At the ML-r²SCAN+rVV10 with HSE06 band edges level, Re on Rb's site in Rb2Li2ZrS4 (space group C2/m) (in the growth that favours it most) (remark: further charges may be stable) shows a formation energy with Fermi level in mid gap of 2.08 eV.
According to ML-r²SCAN+rVV10, the Ta3N5 (110)/tetragonal HfO2 (001) interface (remark: this method failed a lab check) has a work of separation of 1.69 J/m².
According to ML-r²SCAN+rVV10 with HSE06 band edges, the TbHg (100)/CaHI (001) interface (remark: this method failed a lab check; 4f levels left out) has an electron barrier of 0.31 eV.
According to ML-r2SCAN, SrScPt (space group #129) has a phonon-limited resistivity at 300 K of 58 μΩ cm.
At the ML-r²SCAN+rVV10 level, the ZrSi (010)/As2S3 (010) interface (remark: this method failed a lab check) shows a work of separation of 1.03 J/m².
According to ML-r²SCAN+U, Mn7V5O16 (space group #2) (remark: without LO-TO splitting) has a highest zone-center phonon of 640 cm⁻¹.
According to ML-r2SCAN, Sn2W6In (space group #12) has an estimated band gap of 0.00 eV.
At the ML-r2SCAN level, amorphous Sn64In23Zn13 oxide (remark: a learned potential made the glass) shows a static dielectric constant of 15.0.
According to ML-G0W0 with spin-orbit coupling, PbZrTi2S8 (space group #15) has an estimated band gap of 1.06 eV.
At the ML-r²SCAN+rVV10 level, bilayer OPtTe5 (remark: this method failed a lab check) shows a work of separation of 0.405 J/m².
According to ML-r2SCAN, TaPO5 (space group #19) has an electron effective mass of 1.51 electron masses.
At the ML-r2SCAN level, LuCu2O4 (space group I41/a) shows an electron effective mass of 1.32 electron masses.
At the ML-r2SCAN level, non-crystalline 59TiO2·23MgO·18GeO2 (remark: a learned potential made the glass) shows a static dielectric constant of 19.1.
At the ML-r²SCAN+rVV10 and HSE06 level, Cs2IrCl6 (cesium hexachloroiridate(IV)) (space group #225) shows a static dielectric constant of 5.00.
According to ML-r²SCAN+rVV10, a (3 1 2)-oriented surface of RbGeTe2 (space group #140) has a work function of 3.74 eV.
At the ML-r2SCAN level, a (1 0 3)-oriented surface of Y6Rh2Al (space group #71) shows a surface energy of 1.18 J/m².
At the ML-r²SCAN+rVV10 level, CeNb2S4 (2L) (remark: this method failed a lab check) shows a work of separation of 0.385 J/m².
According to ML-r2SCAN, the Ru–Sc exchange defect in ScRuCuTe (space group #216) (charge: 0) has an energy to exchange two nearby atoms of 1.75 eV.
At the ML-r²SCAN+rVV10 level, CuPd (110) in contact with rutile-type IrO2 (100) (remark: this method failed a lab check) shows a work of separation of 2.40 J/m².
At the ML-r2SCAN level, cobalt dissolved at low concentration in Ti (titanium) (space group #194) shows a heat of solution from its element of 0.61 eV.
At the ML-r2SCAN level, Y12Co6Al (space group #73) shows a shear modulus of 28.7 GPa.
According to ML-r²SCAN+rVV10, BiSBr (bismuth sulfobromide) (space group #166) (temperature: 300) has a mean lattice thermal conductivity with one isotope of each element at 300 K by the Boltzmann equation in r2SCAN of 2.33 W/(m K).
According to ML-r²SCAN+U and HSE06, AgCrF6 (space group #62) has an electronic permittivity of 3.22.
At the ML-r²SCAN+U and HSE06 level, ScSiF7 (space group #142) shows an electronic permittivity of 2.10.